Values estimated by a neural network for known or invented materials

rhombohedral SrB₂Se₄ (space group R3̄)
functional: ML-r2SCAN+rVV10
remark: without LO-TO splitting
highest-frequency Γ mode without LO–TO splitting: 819 cm-1

Y2Zn3HgSe6S (space group R3m)
functional: ML-r2SCAN+rVV10
remark: without LO-TO splitting
highest-frequency Γ mode without LO–TO splitting: 316 cm-1

monoclinic Tl₂ZrTe₃ (space group C2/m)
functional: ML-DFT (r2SCAN)
remark: without LO-TO splitting
highest-frequency Γ mode without LO–TO splitting: 180 cm-1

triclinic Rb₃NaY₃Pd₂RhSe₁₂ (space group P1̄)
functional: ML-r2SCANh
remark: without LO-TO splitting
highest-frequency Γ mode without LO–TO splitting: 261 cm-1

AlSnPO6 (space group P1)
functional: ML-hybrid DFT (HSE06)
remark: without LO-TO splitting
highest-frequency Γ mode without LO–TO splitting: 1104 cm-1

tetragonal H₃₅C₃₃NO₅ (space group P4/mbm)
functional: ML-hybrid DFT (HSE06)
remark: without LO-TO splitting
highest-frequency Γ mode without LO–TO splitting: 3416 cm-1

cubic Sr₇Tc₈O₂₄ (space group Pm3̄m)
functional: ML-PBEsol+U
remark: without LO-TO splitting
highest-frequency Γ mode without LO–TO splitting: 762 cm-1

monoclinic Dy₁₀Mn₅Co₂Ni₃O₃₀ (space group P2₁)
functional: ML-r2SCAN+U
remark: without LO-TO splitting
highest-frequency Γ mode without LO–TO splitting: 680 cm-1